Machine-learning estimates for materials that may not exist (not calculations).

Tc2Nb3(1 0 3) surface (P4/mmm, #123); ML-RPBE; ΔE_H (RPBE) -0.82 eV
Sc3BiP4 (C2, #5), scandium vacancy migration, ion charge: 3, path: the easiest; ML-HSE06 on a learned potential's paths; barrier height for migration 1.75 eV